Estimates, from a fitted model

# ML-estimated highest phonon frequency ω_max [cm-1]; ML-estimated total thermal conductivity [W/m·K]
Cs2Br6S = 305, 0.56
TbP9N16 = 1343, 10.1
Ba4MnSi3N9 = 1057, 2.83
Na0.004Li1.996O2 = 802, 4.60
CaIn2Pd = 200, 32.1
KInO2 = 485, 5.9
SmYO3 (Pnma) = 617, 2.32
Sr2MgMoS6 = 454, 1.21
NaSrCr2F9 = 631, 1.38
NaGeNO5 = 1398, 2.37
Y(CN)2 = 2591, 6.0
Rb0.96K0.04ClO4 (Pnma, No. 62) = 1103, 1.31
In7S10 = 362, 2.45
K3Ga3Pb2S8 = 391, 0.93
RbEuP3O9 (P2_1/c, No. 14) = 1192, 2.15
SrSTl2O9 = 1111, 1.32
Mn3V2Ge3O12 = 782, 4.17
Hg0.85Sr0.15MnO3 = 673, 2.37
SmCo2I8 = 214, 0.59
Pt0.9409Pd0.0291S2 = 348, 65
NiSbO4 = 777, 12.7
Rb2Zn3S4 = 363, 1.40
Sr2LuGaO5 = 727, 2.55
Mg2As1.5P0.5O7 = 1124, 3.62
LuTiO3 = 652, 3.34
Na4CdP2 = 338, 2.09
YMg3As3 = 295, 4.03
KGdN4O12 = 1489, 1.71
CsNb(GeO3)3 = 991, 1.83
LiCuC2 = 1973, 9.3
Sr3Sb2 = 151, 1.31
Mg14Ti5O24 = 758, 5.7